* PdSi₆₄ (P4̄3m, cubic), Hᵢ defect: an ML model of the study of a defect (r2SCAN, against HSE06's band edges) (remark: further charges may be stable) defect formation energy at mid-gap under the most favorable growth conditions 1.47 eV
* Cs2Cu(CO3)2 (Fdd2), As on O's site: ML-DD-RSH-CAM (remark: further charges may be stable) donor level (+/0) above Ev 3.10 eV
* ZnCoPt (Cmcm, orthorhombic): ML-DFT-r2SCAN K0 183 GPa
* Pt₂Sb₃Te (P3̄m1, trigonal): ML-r2SCAN+rVV10 predicted band gap 0.00 eV